Estimated by a model fitted to DFT

Pa-3 CuS2(100) on a P4/nmm AgLaOS(102) substrate
functional: ML-r2SCAN+rVV10
remark: this method failed a lab check: work of separation
work of separation: 0.76 J/m^2

Pm-3m SrTl(110) on I4/mmm K2MgH4(001)
functional: ML-r2SCAN+rVV10
remark: this method failed a lab check: work of separation
work of separation: 0.37 J/m^2

Pm-3m HfRu(111) on a Fm-3m K2Te(111) substrate
functional: ML-r2SCAN+rVV10
remark: this method failed a lab check: work of separation
work of separation: 0.96 J/m^2

Pm-3m Rb3AuO(110) on a Cmce P(010) substrate
functional: ML-r2SCAN+rVV10
work of separation: 0.37 J/m^2

Pm-3m NbRh3(100) on a P-43m Cu3NbSe4(110) substrate
functional: ML-r2SCAN+rVV10
remark: this method failed a lab check: work of separation
work of separation: 2.26 J/m^2

P-3m1 Ti2O(0001) on a P2_1 HfZrO4(001) [ferroelectric hafnia (100)] substrate
functional: ML-r2SCAN+rVV10
remark: this method failed a lab check: work of separation
work of separation: 3.62 J/m^2

P-62m Pd2Ge(11-21) on a Cmc2_1 Mg2PN3(100) substrate
functional: ML-r2SCAN+rVV10
remark: this method failed a lab check: work of separation
work of separation: 1.45 J/m^2

Fd-3m SrPd2(100) on a P4/nmm BiOCl(001) substrate
functional: ML-r2SCAN+rVV10
remark: this method failed a lab check: work of separation
work of separation: 0.81 J/m^2

Fm-3m Yb(100) on an I4/mmm Sr4As2O(001) substrate
functional: ML-r2SCAN+rVV10
remark: this method failed a lab check: work of separation
work of separation: 0.74 J/m^2

C2/m TaAs2(20-1) on an I4/m Ti5Se4(110) substrate
functional: ML-r2SCAN+rVV10
work of separation: 1.67 J/m^2

R-3c IrF3(0001) on C2/m As2Te3(001)
functional: ML-r2SCAN+rVV10
work of separation: 1.36 J/m^2

Fm-3m TbAs(100) on a Fm-3m GeTe(110) substrate
functional: ML-r2SCAN+rVV10
remark: this method failed a lab check: work of separation
work of separation: 0.7 J/m^2

I4/mcm RbN3(001) on a R-3m RbTbSe2(10-14) substrate
functional: ML-r2SCAN+rVV10
work of separation: 0.5 J/m^2

Pnma NiGe(001) on a F-43m InSb(100) substrate
functional: ML-r2SCAN+rVV10
remark: this method failed a lab check: work of separation
work of separation: 1.2 J/m^2

P6/mmm BaAg5(0001) on I41md TaP(101)
functional: ML-r2SCAN+rVV10
work of separation: 2.03 J/m^2

P-3m1 PdTe2(0001) on a Pm-3m RuAl(110) substrate
functional: ML-r2SCAN+rVV10
work of separation: 2.05 J/m^2